scandium indium gallium arsenide (ScIn₈Ga₇As₁₆) (Pmn2₁, #31) was studied in ML-HSE06 hybrid DFT, where its predicted band gap equals 0.95 eV.
LiZnPS4 (I-4) was studied in ML-G0W0 with spin-orbit coupling, where its predicted band gap equals 4.58 eV.
Within ML-HSE06 hybrid DFT, Cs₂F₆KSb (R3, #146) is found to have a predicted band gap of 5.85 eV.
Within ML-HSE06 hybrid DFT, PCdBiSe3 (C2221) is found to have a predicted band gap of 1.41 eV.
Within ML-HSE06 hybrid DFT, O₄PtSi (I4₁md, #109) is found to have a predicted band gap of 3.00 eV.
Within ML-HSE06 hybrid DFT, potassium tin sulfide (K₂Sn₂S₃) (I2₁3, #199) is found to have a predicted band gap of 1.74 eV.
As₂MgSSnZn (Cmc2₁, #36) was studied in ML-HSEsol, where its predicted band gap equals 1.21 eV.
hafnium yttrium mercury germanide (HfYHgGe) (F-43m, #216) was studied in ML-GW (G0W0@HSE06), where its predicted band gap equals 0.07 eV.
As₂PdS₇ (P2₁, #4) was studied in ML-HSE06 hybrid DFT, where its predicted band gap equals 1.80 eV.
Within ML-HSE06 hybrid DFT, NiMg3F18 (P1) is found to have a predicted band gap of 2.42 eV.
lithium niobium oxide (Li₅NbO₄) (P2/c, #13) was studied in ML-HSE06 hybrid DFT, where its predicted band gap equals 1.54 eV.
Within ML-DD-RSH-CAM with spin-orbit coupling, Bi₂Sb₄Se₉ (Pnma, #62) is found to have a predicted band gap of 1.10 eV.